ordered Ba0.5Ca0.5Nb2O6 [P1, triclinic] by ML-r2SCAN+rVV10 → longitudinal sound speed 6.14 km/s
Ti4AuInN2 [P-6m2, hexagonal] by ML-r²SCAN → longitudinal sound speed 6.10 km/s
ScAlRh6 [P4/mmm, tetragonal] by ML-r²SCAN → longitudinal sound speed 5.86 km/s
Sr2Y5 [R-3m, rhombohedral] by ML-r²SCAN → longitudinal sound speed 3.63 km/s
Rh13In5 [C2/m, monoclinic] by ML-r²SCAN → longitudinal sound speed 5.13 km/s
La2CuSbSe5 [Ima2, orthorhombic] by ML-r²SCAN → longitudinal sound speed 3.91 km/s
Sr2CaMg2ZnP4 [P-1, triclinic] by ML-r2SCAN+rVV10 → longitudinal sound speed 5.58 km/s
IrAu2Sn6 [Immm, orthorhombic] by ML-r²SCAN → longitudinal sound speed 3.37 km/s
HfPdP [P63/mmc, hexagonal] by ML-r²SCAN → longitudinal sound speed 4.80 km/s
Ag4CoPt2Zn [R-3m, rhombohedral] by ML-r²SCAN → longitudinal sound speed 3.89 km/s
Th2Fe3NiGe2C2 [Cmcm] by ML-r²SCAN → longitudinal sound speed 5.08 km/s
YMgTi2 [I-42m, tetragonal] by ML-r²SCAN → longitudinal sound speed 5.05 km/s
Ta3Cr2B5 [Cmmm, orthorhombic] by ML-r²SCAN → longitudinal sound speed 7.24 km/s
BaMgCo2Al [I-4m2] by ML-r²SCAN → longitudinal sound speed 4.11 km/s
InTa3S6 [I4/mcm] by ML-r²SCAN → longitudinal sound speed 3.72 km/s
CdSrMg2Si2 [P4mm, tetragonal] by ML-r²SCAN → longitudinal sound speed 5.33 km/s
CdAlON [Pca21, orthorhombic] by ML-r²SCAN → longitudinal sound speed 6.43 km/s
Mg2Si4AgIr2 [P-3m1, trigonal] by ML-r²SCAN → longitudinal sound speed 5.14 km/s
MgHfF6 [Fm-3m, cubic] by ML-r²SCAN → longitudinal sound speed 5.74 km/s
TaCoRuPt [R3m] by ML-r²SCAN → longitudinal sound speed 5.14 km/s
BaZn2N2 [I4/mcm, tetragonal] by ML-r²SCAN → longitudinal sound speed 4.88 km/s
SrB3In2 [P6/mmm] by ML-r²SCAN → longitudinal sound speed 5.49 km/s
ordered K1.5Li0.5PO3F [P-3m1, trigonal] by ML-r²SCAN → longitudinal sound speed 4.84 km/s
YRu2Zr [P4/mmm, tetragonal] by ML-r²SCAN → longitudinal sound speed 5.35 km/s